Rough figures, taken from calculations and perturbed at random.

Note on the complex formed by Al incorporated on the Si sublattice and B incorporated on the Si sublattice in sinoite (disilicon dinitride oxide): binding energy of the complex for Al$_{\mathrm{Si}}^{×}$ + B$_{\mathrm{Si}}^{•}$ -> (Al$_{\mathrm{Si}}$–B$_{\mathrm{Si}}$)$^{•}$ (> 0 is attractive) with approximate HSE06 is about 0.66 eV.
We report the approximate HSE06 binding energy of the complex for Mg$_{\mathrm{Ga}}^{×}$ + H$_{\mathrm{i}}^{•}$ -> (Mg$_{\mathrm{Ga}}$–H$_{\mathrm{i}}$)$^{•}$ (> 0 is attractive) for the complex formed by Mg incorporated on the Ga sublattice and H in an interstitial position in beta-gallia as about 0.0 eV.
With the approximate HSE06 functional, the binding energy of the complex for Al$_{\mathrm{Si}}$′ + Ti$_{\mathrm{Hf}}^{×}$ -> (Al$_{\mathrm{Si}}$–Ti$_{\mathrm{Hf}}$)′ (> 0 is attractive) for the complex formed by Al incorporated on the Si sublattice and Ti incorporated on the Hf sublattice in HfSiO$_4$ (hafnium(IV) silicate) (I4$_1$/amd, tetragonal) works out to about 0.28 eV.
With the approximate r2SCAN functional, the binding energy of the complex for S$_{\mathrm{Si}}^{×}$ + V$_{\mathrm{Si}}$′ -> (S$_{\mathrm{Si}}$–V$_{\mathrm{Si}}$)′ (> 0 is attractive) for the complex formed by a substitutional S impurity and a monovacancy in c-elemental silicon works out to about 2.2 eV.
For a system consisting of the complex formed by Ga incorporated on the Al sublattice and Zn incorporated on the Al sublattice in wurtzite aluminium nitride, the approximate HSE06 binding energy of the complex for Ga$_{\mathrm{Al}}^{×}$ + Zn$_{\mathrm{Al}}$′ -> (Ga$_{\mathrm{Al}}$–Zn$_{\mathrm{Al}}$)′ (> 0 is attractive) is about -0.23 eV.
We report the approximate HSE06 binding energy of the complex for Mg$_{\mathrm{In}}$′ + V$_{\mathrm{In}}$′′ -> (Mg$_{\mathrm{In}}$–V$_{\mathrm{In}}$)′′′ (> 0 is attractive) for the complex formed by Mg incorporated on the In sublattice and an In-site vacancy in cubic indium monophosphide (F$\bar{4}$3m, cubic) (remark: Mg_In–v_In can rearrange into a lower defect; v_In can rearrange into a lower defect) as -0.28 eV.
The table lists the approximate PBE0 binding energy of the complex for Si$_{\mathrm{B}}^{•}$ + V$_{\mathrm{B}}$′′′ -> (Si$_{\mathrm{B}}$–V$_{\mathrm{B}}$)′′ (> 0 is attractive) for the complex formed by Si incorporated on the B sublattice and a B-site vacancy in c-boron nitride (remark: v_B(-3) may not be converged) as about 2.59 eV.
The approximate r2SCAN number for the binding energy of the complex for In$_{\mathrm{Ga}}^{×}$ + V$_{\mathrm{As}}^{•}$ -> (In$_{\mathrm{Ga}}$–V$_{\mathrm{As}}$)$^{•}$ (> 0 is attractive) of the complex formed by In incorporated on the Ga sublattice and an As-site vacancy in ZB gallium monoarsenide (remark: v_As can rearrange into a lower defect) is 0.70 eV.
Density functional theory with approximate HSE06 puts the binding energy of the complex for Al$_{\mathrm{Hf}}$′ + N$_{\mathrm{O}}$′ -> (Al$_{\mathrm{Hf}}$–N$_{\mathrm{O}}$)′′ (> 0 is attractive) for the complex formed by Al incorporated on the Hf sublattice and N incorporated on the O sublattice in baddeleyite-type hafnium dioxide at about -0.4 eV.
Result for a vacancy of Ge next to a vacancy of Si in zinc-blende SiGe (F-43m, an ordered alloy) (remark: v_Ge–v_Si can rearrange into a lower defect; v_Ge(-2) can rearrange into a lower defect), approximate HSE06 level, binding energy of the complex for V$_{\mathrm{Ge}}$′′ + V$_{\mathrm{Si}}$′ -> (V$_{\mathrm{Ge}}$–V$_{\mathrm{Si}}$)′′′ (> 0 is attractive): about 1.5 eV.
In the approximate HSE06 description of the complex formed by a substitutional Mg impurity and a substitutional N impurity in cubic diamond (carbon), the binding energy of the complex for Mg$_{\mathrm{C}}^{×}$ + N$_{\mathrm{C}}^{•}$ -> (Mg$_{\mathrm{C}}$–N$_{\mathrm{C}}$)$^{•}$ (> 0 is attractive) is about 3.5 eV.
Property: binding energy of the complex for Hf$_{\mathrm{Y}}^{×}$ + Zr$_{\mathrm{Y}}^{×}$ -> (Hf$_{\mathrm{Y}}$–Zr$_{\mathrm{Y}}$)$^{×}$ (> 0 is attractive); system: the complex formed by Hf incorporated on the Y sublattice and Zr incorporated on the Y sublattice in cubic yttrium(III) oxide; approximate r2SCAN value: -0.18 eV.
